Approximate values from a learned model for known or invented materials (not simulated directly)

ML-r2SCAN+rVV10 run on Na3CrSe3 (P2_1/m, No. 11) finished: ΔE to next CB (same spin) = 0.0 eV
ML-r2SCAN+U run on Cs2NaVF6 (C2/m, No. 12) finished: ΔE to next CB (same spin) = 1.7 eV
ML-r2SCAN+rVV10 run on V3Si2O8F7 (P2/c, No. 13) finished: ΔE to next CB (same spin) = 0.0 eV
ML-r²SCAN run on AuMn(AsO4)2 (C2/m, No. 12) finished: ΔE to next CB (same spin) = 0.8 eV